Approximate values from a learned model.

MgSe(100) [Fm-3m] with a KCl(100) [Fm-3m] overlayer was studied in ML-r²SCAN+rVV10 with HSE06 band edges, where its hole barrier from KCl into MgSe equals -3.14 eV. CdS(100) [F-43m] with a RhF3(01-12) [R-3c] overlayer was studied in ML-r²SCAN+rVV10 with HSE06 band edges, where its hole barrier from RhF3 into CdS equals -0.62 eV. C2/c ZrMo2O8(20-1) on Fm-3m MgO(100) was studied in ML-r²SCAN+rVV10 with HSE06 band edges, where its hole barrier from ZrMo2O8 into MgO equals -1.55 eV. Within ML-r²SCAN+rVV10 with HSE06 band edges, Cmcm MgTi2O5(001) on Fm-3m NaBr(110), fit 2 is found to have a hole barrier from MgTi2O5 into NaBr of -0.67 eV. Within ML-r²SCAN+rVV10 with HSE06 band edges, ZnGa2O4(100) [Fd-3m] with a PbZrO3(100) [Pbam] overlayer is found to have a hole barrier from PbZrO3 into ZnGa2O4 of 2.42 eV. Within ML-r²SCAN+rVV10 with HSE06 band edges, Si(110) [Fd-3m] with a HfS2(0001) [P-3m1] overlayer, fit 4 is found to have a hole barrier from HfS2 into Si of -0.73 eV. AlSb(110) [F-43m] with a TaON(100) [P21/c] overlayer was studied in ML-r²SCAN+rVV10 with HSE06 band edges, where its hole barrier from TaON into AlSb equals -2.43 eV. Within ML-r²SCAN+rVV10 with HSE06 band edges, SbI3(0001) [R-3] with a La2Si2O7(011) [P21/c] overlayer, fit 2 is found to have a hole barrier from La2Si2O7 into SbI3 of 0.23 eV. Within ML-r²SCAN+rVV10 with HSE06 band edges, RbF(100) [Fm-3m] with a LiI(100) [Fm-3m] overlayer, fit 2 is found to have a hole barrier from LiI into RbF of 2.57 eV. Within ML-r²SCAN+rVV10 with HSE06 band edges, Pnnm RuSb2(010) on Pnma Ca2GeO4(101) is found to have a hole barrier from RuSb2 into Ca2GeO4 of 2.48 eV. Within ML-r²SCAN+rVV10 with HSE06 band edges, HfO2(001) [Pbca] with a HfGeO4(001) [I41/a] overlayer is found to have a hole barrier from HfGeO4 into HfO2 of -0.34 eV. Within ML-r²SCAN+rVV10 with HSE06 band edges, CdS(10-10) [P63mc] with a ScF3(110) [Pm-3m] overlayer is found to have a hole barrier from ScF3 into CdS of -4.52 eV.